compound, functional, unrelaxed interfacial cleavage energy [J m-2]
monolayer Bi2Se3 on Ru(10-10), ML-r²SCAN+rVV10, 4.36
ZrS3 monolayer/VTe2 interface, ML-r²SCAN+rVV10, 0.30
MoSe2 monolayer/V(110) interface, ML-r²SCAN+rVV10, 1.80
monolayer WSSe (S side down) on Ta(111), ML-r²SCAN+rVV10, 2.24
WSSe monolayer (S side down)/Ta(110) interface, ML-r²SCAN+rVV10, 1.81
GaSe monolayer/ZrN(100) interface, ML-r²SCAN+rVV10, 1.21
monolayer HfS2 on Ga(010), ML-r²SCAN+rVV10, 0.63
monolayer SnS2 on Cu(100), ML-r²SCAN+rVV10, 3.89
WSi2N4 monolayer/1T-TaS2 interface, ML-r²SCAN+rVV10, 0.32
PtS2 monolayer/TaN(110) interface, ML-r²SCAN+rVV10, 4.00
monolayer MoSSe (S side down) on Y(10-10), ML-r²SCAN+rVV10, 3.02
arsenene monolayer/TaC(100) interface, ML-r²SCAN+rVV10, 0.93